Ca2ZnMn3Sb4 (P-4m2, No. 115)
functional: ML-DFT-r2SCAN
interband ε2 (1.25 eV): 5.80

Ag2CuGeSe3S (Cm, No. 8)
functional: ML-r2SCAN+rVV10
interband ε2 (1.25 eV): 3.05

Sr2Ti4NiRuRh2 (P4mm, No. 99)
functional: ML-DFT-r2SCAN
interband ε2 (1.25 eV): 23.9

Ti3Co2Ga (P4/mmm, No. 123)
functional: ML-DFT-r2SCAN
interband ε2 (1.25 eV): 24.3

Ba2PdPt3Zn4 (P-4m2, No. 115)
functional: ML-DFT-r2SCAN
interband ε2 (1.25 eV): 28.5

VGe9Cu2 (P4/mmm)
functional: ML-DFT-r2SCAN
interband ε2 (1.25 eV): 42.2

MgSi3AsRu6 (P-6m2)
functional: ML-DFT-r2SCAN
interband ε2 (1.25 eV): 31.6

Ba2AgPtZn6 (R-3m, No. 166)
functional: ML-DFT-r2SCAN
interband ε2 (1.25 eV): 27.7